Estimates for ideal, clean interfaces

Q: What does ML-estimated r2SCAN+rVV10 give for P63/mcm Zr5Si3(10-11) on Im-3m Nb(110)?
A: The work of separation (WoS) is 3.7 J m-2.

Q: What does ML-estimated r2SCAN+rVV10 give for P4/mmm CuAu(001) on I4/mcm Zr2Si(001)?
A: The work of separation (WoS) is 3.9 J m-2.

Q: What does ML-estimated r2SCAN+rVV10 give for Ir3Si(110) on top of Mg(0001)?
A: The work of separation (WoS) is 4.1 J m-2.

Task: estimate the ML-estimated r2SCAN+rVV10 result for I4/mmm Bi2O2Se(103) on Pm-3m BaSnO3(110).
Answer: work of separation (WoS) 1 J m-2

Q: What does ML-estimated r2SCAN+rVV10 give for NdScO3(001) on top of RuAs2(010)?
A: The work of separation (WoS) is 1.2 J m-2.

Q: What does ML-estimated r2SCAN+rVV10 give for NiSb(0001) on top of KYS2(0001) (remark: this method failed a lab check: work of separation)?
A: The work of separation (WoS) is 0.3 J m-2.

Q: What does ML-estimated r2SCAN+rVV10 give for La(111) in contact with NbO(110) (remark: this method has passed no lab check, and failed one on pairs that react)?
A: The interfacial cleavage energy is 3 J m-2.

Q: What does ML-estimated r2SCAN+rVV10 give for LaRh(010) on top of AgGaS2(101) (remark: this method failed a lab check: work of separation)?
A: The work of separation (WoS) is 2 J m-2.

Task: estimate the ML-estimated r2SCAN+rVV10 result for TiAl3(112) on top of Y2C(10-14).
Answer: work of separation (WoS) 2.2 J m-2

Q: What does ML-estimated r2SCAN+rVV10 give for Au(111) on top of SrMg(100)?
A: The work of separation (WoS) is 2.7 J m-2.

Q: What does ML-estimated r2SCAN+rVV10 give for TaNi3(001) on top of ZrNi3(10-10)?
A: The work of separation (WoS) is 5.4 J m-2.

Q: What does ML-estimated r2SCAN+rVV10 give for ZrAl3(001) on top of Mo(110)?
A: The work of separation (WoS) is 4.3 J m-2.

Task: estimate the ML-estimated r2SCAN+rVV10 result for Ni3Ge(110) on top of ThN(100).
Answer: work of separation (WoS) 3.5 J m-2